A fitted model's guesses for possibly hypothetical materials:

1. (202̄3) Fe₃Al₂Si surface (P6₃/mmc, #194): ML-r2SCAN+rVV10 work function 4.38 eV
2. BaErAgS₃ (C2/m, #12), one barium and one erbium atom with their lattice sites swapped, charge: 0: ML-DFT-r2SCAN energy to exchange two nearby atoms 1.70 eV
3. WIr₃ on aluminum arsenide (110): ML-r2SCAN with HSE06 band edges (remark: this method failed a lab check) electron barrier 0.74 eV
4. InAs₁₋ₓSbₓ (x = 0.125)–cadmium selenide heterointerface, coherently strained to (110)-oriented InP: ML-HSE06 with spin–orbit coupling (remark: this method failed a lab check) electron barrier from the first layer into the second 0.10 eV
5. tin dioxide (I4̄2d, #122), O_Sn, growth conditions giving the lowest defect formation energy: ML-r2SCAN with HSE06 band edges (remark: further charges may be stable) formation energy with Fermi level in mid gap 4.94 eV
6. Tm₆Ni₂Sn (Immm, #71): ML-DFT-r2SCAN bulk modulus 66 GPa
7. non-crystalline (TiO₂)₀.₄₇₂(SnO₂)₀.₄₀₄(In₂O₃)₀.₁₂₄: ML-r2SCAN+rVV10 (remark: a learned potential made the glass) formation energy -2.45 eV/atom
8. lead metastannate (Pba2, #32): ML-DFT-r2SCAN hole mass 1.54 m_e
9. P-3m1 TiSe2(0001) on P63/mmc InGaO3(11-20): ML-r2SCAN+rVV10 (remark: this method failed a lab check) work of separation 0.44 J/m²
10. kesterite Ag₂CdSnS₄: ML-r2SCAN+rVV10, without spin-orbit coupling, over all directions electron effective mass 0.151 electron masses
11. (210) Al₇Co surface (Pm3̄, #200): ML-DFT-r2SCAN surface energy 1.15 J/m²
12. Pt₂BePd₂ (P3̄m1, #164): ML-DFT-PBEsol bulk modulus 222 GPa
13. LiInGe (F4̄3m, #216): ML-DFT-r2SCAN electron effective mass 0.128 electron masses
14. (0001) LaAlGe₃Se₉ surface (R3̄, #148): ML-DFT-r2SCAN ionization energy 6.34 eV
15. Pt₂Ge on InAlAs₂(001): ML-DFT-r2SCAN interface energy 0.29 J/m²
16. Ta₆PtSb (Pm3̄, #200): ML-DFT-PBEsol bulk modulus 219 GPa